Compound	Functional	Schottky barrier height for electrons [eV]
In(101)/HfGeO$_4$(001)	ML-r2SCAN+rVV10 with HSE06 band edges	1.41